All results below come from a machine-learned surrogate that estimates what the named method would give; none is a calculation or measurement. Some random noise has been added.

Using ML-predicted DFT-HSE06, we find that the binding energy of the added interstitial for the complex formed when Mn at an interstitial site joins the vacancy-dopant cluster Al4V in Si (remark: all defects neutral) is 2.1 eV.
For a system consisting of an As–Zr defect pair (As_Si–Zr_i) in diamond cubic Si, the ML-predicted DFT-HSE06 pair binding energy for neutral defects (positive means attraction) is 0.4 eV.
The predicted pair binding energy (neutral pair from neutral constituents, > 0 is attractive) for Nb at the Si position complexed with Li at the Ge position in zinc-blende GeSi (ordered alloy), using ML-predicted DFT-HSE06, is 3.6 eV.
The predicted pairing energy (neutral pair from neutral constituents, energy cost of separating the pair) for Au substituting for Ge complexed with B substituting for Si in zincblende Si$_{0.5}$Ge$_{0.5}$ (atomically ordered alloy), using ML-predicted DFT-HSE06, is 0.09 eV.
Q: What is the ML-predicted DFT-HSE06 binding energy (positive if they attract) (between neutral defects) for Hf on Si's site next to Ni on Si's site in zinc-blende SiGe (F-43m, an ordered alloy)? A: about 1.1 eV.
According to ML-predicted DFT-HSE06, the binding energy (positive if they attract) (between neutral defects) for a Bi_Ge-Pt_Ge pair in diamond-cubic Ge (#227) equals about 1.23 eV.
Within the ML-predicted DFT-HSE06 approximation, the Eb (> 0 is attractive) for neutral pair from neutral constituents for Pd on Si's site next to Pd on Si's site in zinc-blende SiGe (F-43m, an ordered alloy) takes the value about 0.39 eV.
Modelling Sr on Si's site next to Sr on Si's site in diamond cubic Si (Fd-3m) with ML-predicted DFT-HSE06, one finds that the pair binding energy for neutral pair from neutral constituents (isolated defects minus complex) is 2.46 eV.
The predicted cumulative binding energy for the As2P2V cluster in elemental silicon-I (remark: all defects neutral), using ML-predicted DFT-HSE06, is 6.7 eV.
For a vacant site bordered by one P in substitutional positions in diamond cubic silicon after capturing S at an interstitial site, the incremental binding energy (separate cluster and interstitial minus the combined complex, all neutral) at the ML-predicted DFT-HSE06 level of theory is 5.09 eV.
For a pair made of chromium incorporated on the silicon sublattice and bismuth incorporated on the silicon sublattice in zincblende Si0.5Ge0.5 (atomically ordered alloy), the binding energy of the complex (> 0 is attractive) for neutral pair from neutral constituents at the ML-predicted DFT-HSE06 level of theory is about 1.3 eV.
In this work, the binding energy E$_b$ (neutral pair from neutral constituents, positive = bound) for Si-site Ca complexed with Ge-site La in zinc-blende SiGe (F-43m, ordered arrangement of the alloy atoms) at the ML-predicted DFT-HSE06 level is 2.1 eV.
Q: What is the ML-predicted DFT-HSE06 binding energy (neutral pair from neutral constituents, positive if bound) for gold on a lattice site next to nickel on a lattice site (Au_Ge–Ni_Ge) in diamond-cubic Ge (Fd-3m, No. 227)? A: about 0.3 eV.
Our ML-predicted DFT-HSE06 estimate of the neutral-interstitial binding energy for the defect in Si made by adding a single Li interstitial to a single GeV defect is 1.94 eV.
